Estimates for ideal, clean interfaces

crystal & method & remark & interfacial work of separation [J/m²] \\
\hline
I4₁md NbP(001) deposited on I4/mmm BaO₂(001) & estimated r²SCAN+rVV10 & this method failed a lab check: work of separation & 4.1 \\
AgMg(110) on TaSi2(0001) (C40 structure) & estimated r²SCAN+rVV10 & this method has passed no lab check, and failed one on pairs that react & 2.4 \\
P6/mmm ScB₂(10-11) deposited on Pm-3m Fe₄N(110) & estimated r²SCAN+rVV10 & - & 3.9 \\
Im-3m Ta(110) deposited on P3₁21 AlPO₄(0001) & estimated r²SCAN+rVV10 & this method failed a lab check: work of separation & 2 \\
Al-ended LiAlO₂(101) (γ-LiAlO2 structure) with a Ca(001) overlayer & estimated r²SCAN+rVV10 & this method failed a lab check: a work of adhesion's change between two substrates & 1.9 \\
I4/mmm TiH₂(112) deposited on Pm-3m HfRu(100) & estimated r²SCAN+rVV10 & - & 3.4 \\
R-3m KLaTe₂(01-12) deposited on Pnnm RuSb₂(010) & estimated r²SCAN+rVV10 & - & 0.6 \\
I23 Bi₁₂GeO₂₀(110) deposited on Fm-3m RbI(110) & estimated r²SCAN+rVV10 & - & 0.5 \\
I4/mcm Ta2B(001) on Fm-3m CsF(100) & estimated r²SCAN+rVV10 & this method failed a lab check: work of separation & 0.6 \\
ZrSiO₄(101) (zircon structure) with a Pb(001) overlayer & estimated r²SCAN+rVV10 & this method failed a lab check: a work of adhesion's change between two substrates & 0.8 \\
Fm-3m Co(100) deposited on Fd-3m LaPt₂(111) & estimated r²SCAN+rVV10 & - & 3.1 \\
Cu3Au(111) on C-ended Ti3AlC(111) (antiperovskite structure) & estimated r²SCAN+rVV10 & this method has passed no lab check, and failed one on pairs that react & 3 \\
P-6m2 MoC(10-10) deposited on Pm-3n V₃Sb(111) & estimated r²SCAN+rVV10 & - & 4.7 \\
Fm-3m CaF₂(111) deposited on R-3m NaYS₂(10-11) & estimated r²SCAN+rVV10 & - & 0.7 \\
VB(101) (CrB structure) with a Ta(110) overlayer & estimated r²SCAN+rVV10 & this method has passed no lab check, and failed one on pairs that react & 5.1 \\
Sr-ended SrHfO₃(101) (orthorhombic perovskite structure) with an Al(111) overlayer & estimated r²SCAN+rVV10 & this method failed a lab check: a work of adhesion's change between two substrates & 1.2 \\
KMgF₃(110) (cubic perovskite structure) with an Al(001) overlayer & estimated r²SCAN+rVV10 & this method failed a lab check: a work of adhesion's change between two substrates & 0.6 \\
I4₁/amd YPO₄(110) deposited on P6₃/mmc InGaO₃(0001) & estimated r²SCAN+rVV10 & - & 0.8 \\
C2/m Ni₃Sn₄(001) deposited on F-43m BeS(110) & estimated r²SCAN+rVV10 & this method failed a lab check: work of separation & 0.5 \\
R-3m PtTe(0001) deposited on P6₃/mmc Ti₂AlN(10-10) & estimated r²SCAN+rVV10 & - & 1.1 \\
Fd-3m MgCu₂(100) deposited on I4₁/amd Zr₉S₂(001) & estimated r²SCAN+rVV10 & - & 3.2 \\
P-3m1 ZrS₂(0001) deposited on P-3m1 BaMg₂Sb₂(0001) & estimated r²SCAN+rVV10 & - & 0.5 \\
Fd-3m HfMo₂(110) deposited on Im-3m Cs(110) & estimated r²SCAN+rVV10 & - & 0.9 \\
Fm-3m Ag(111) deposited on P4/mmm MnPt(001) & estimated r²SCAN+rVV10 & - & 2.7 \\
P4₁2₁2 Ti₅Si₄(100) deposited on Fd-3m Ge(111) & estimated r²SCAN+rVV10 & this method failed a lab check: work of separation & 2.6 \\
P4/mmm CoPt(100) deposited on P4/mmm FePt(101) & estimated r²SCAN+rVV10 & - & 3.9 \\
Fm-3m Li₃Sb(110) deposited on I4/mmm Ba₂PbO₄(110) & estimated r²SCAN+rVV10 & - & 1.7 \\
C2/m CuAl(10-1) deposited on I4₁/amd Sn(110) & estimated r²SCAN+rVV10 & - & 1.8 \\
I4/mcm Ta₂B(211) deposited on Fm-3m RbH(110) & estimated r²SCAN+rVV10 & this method failed a lab check: work of separation & 1 \\
I4/m Ti₅Se₄(110) deposited on Pm-3m MgPd(110) & estimated r²SCAN+rVV10 & - & 1.3 \\
P2₁3 RhSi(100) deposited on I4₁/amd Mg₂NF(001) & estimated r²SCAN+rVV10 & this method failed a lab check: work of separation & 1.2 \\
MoO₂(−101) (tugarinovite structure) with a Pb(111) overlayer & estimated r²SCAN+rVV10 & this method has passed no lab check, and failed one on pairs that react & 0.6 \\